Estimates, from a fitted model

For each compound: ML-estimated stiffness coefficient C12 [GPa]; ML-estimated Debye temperature Θ_D [K]; ML-estimated thermal conductivity [W/(m K)]; ML-estimated bulk modulus [GPa]; ML-estimated enthalpy of formation [eV/atom]
Mn0.08Fe0.92: 111 450 39 150 0.01
Mo3Sb2.33Te4.67: 41.8 210 3.5 55 -0.28
CaRb6Se4: 11.9 150 0.9 19 -1.45
Fe2.925Ca0.081Mg0.0552Tl0.0138Al1.9Si3O12: 111 710 4.3 180 -2.76
Fe2.83Al0.02O4 [Fd-3m]: 150 560 9 190 -1.69
SnW2O8: 63 310 4.5 71 -2.11
CeRb2Cs4Cl10: 8.0 140 0.68 15 -2.31
Cu1.6Rb0.4S: 24.9 240 0.73 48 -0.54
Tc3NdO12: 25.4 270 2.0 39 -1.88
Dy6CoSb2: 47.0 220 2.4 63 -0.72
Co2GeS4: 45.6 370 2.7 79 -0.52
AgCs2AsCl6: 20.2 180 0.47 26 -1.41
YLiH3Cl7: 13.9 220 0.9 18 -1.62
CrNb2: 154 370 37 200 0.01
Ag0.9Au0.1: 93 220 290 110 -0.02
Cr0.99Mg0.01CO3: 95 640 9 120 -1.88
WMg3O6: 104 550 4.7 150 -2.79
cubic SnAg2Pr [Fm-3m]: 63 200 19 72 -0.50
SnPr: 33.9 230 13 62 -0.89
MnF4 (manganese tetrafluoride): 14.5 310 2.7 19 -2.33
Pb0.6Bi0.5Sn0.5Co0.4O3: 77 310 1.5 110 -1.42
SbAu2: 97 170 25 110 -0.02
Nb1.07Te0.4Se1.6: 39.5 200 2.9 49 -0.87
Rh3Sb7: 62 290 6.9 120 -0.39
SrGeF6 (strontium hexafluorogermanate): 24.5 290 2.5 30 -3.33
Ca2SmCu2F11: 52 400 1.8 76 -3.36